At the ML-HSE06 with spin–orbit coupling level, CdS/Ga$_{0.375}$In$_{0.625}$P, pseudomorphic on InP(001) (remark: this method failed a lab check) shows an electron barrier from CdS into In$_{0.625}$Ga$_{0.375}$P of 0.31 eV.
At the ML-r2SCAN+U+rVV10 level, Br$_{6}$MnNa$_{2}$Pb (#146) shows an effective mass (holes) of 2.62 m0.
At the ML-r2SCAN level, the neutral Pt vacancy in Ge$_{2}$La$_{7}$Pt$_{2}$ (#44) (Pt-rich limit) shows a ΔE$_{f}$ of 2.96 eV.
At the ML-r2SCAN level, amorphous Al$_{2}$O$_{3}$ covered by crystalline Hf$_{3}$TaN$_{4}$ (remark: a learned potential made the glass; this method failed a lab check) shows a gate electrode EWF of 4.93 eV.
According to ML-r2SCAN+rVV10, IrSe$_{4}$Ti (#31) has a plasma frequency of 2.00 eV.
At the ML-r2SCAN level, a-Al$_{23.2}$Si$_{19.8}$O$_{22.2}$N$_{34.8}$ (remark: a learned potential made the glass) shows a dielectric constant κ (static) of 8.9.
At the ML-r2SCAN with HSE06's shift level, amorphous Si37Nb30Ti27Ta6 oxide (remark: a learned potential made the glass; this method failed a lab check) shows a predicted Tauc optical gap of 4.41 eV.
At the ML-r2SCAN level, a dilute Zr solute in V (P63/mmc) shows a solution enthalpy referenced to the pure solute element of 0.95 eV.
At the ML-r2SCAN+rVV10 level, ordered HgTe$_{0.8}$Se$_{0.2}$ (#160) (remark: without LO-TO splitting) shows a maximum zone-center phonon frequency (no LO-TO splitting) of 163 cm^-1.
At the ML-r2SCAN+rVV10 level, a-SiBCO (atomic ratio Si:B:C:O = 13:65:17:5, density 2.024 g/cm³) (remark: a learned potential made the glass) shows a Young's modulus of 176 GPa.
At the ML-DD-RSH-CAM level, P substituting for Te in potassium tellurite (K$_{2}$TeO$_{3}$) (#147) (remark: further charges may be stable) shows an E(0/-1) - E$_{VBM}$ of 4.14 eV.
According to ML-r2SCAN with HSE06 band edges, a ScGa contact on Si(111) (remark: this method failed a lab check) has an n-type SBH of 0.26 eV.